{"formula": "monoclinic Mg3Si3Te2O11", "sg": "P21, monoclinic", "xc": "ML-HSE06", "birefringence": 0.148}
{"formula": "AlGaF4", "sg": "Cmcm", "xc": "ML-r²SCAN", "RI": 1.614}
{"formula": "hexagonal KPS2", "sg": "P63/mmc, hexagonal", "case": "calculated at 300 K", "xc": "ML-r²SCAN", "C_V/V [MJ/(m³ K)]": 1.34}
{"formula": "orthorhombic intermetallic RhZn2Al6", "sg": "Immm, orthorhombic", "xc": "ML-r²SCAN", "electronic DOS g(E_F) [per eV per atom]": 0.276}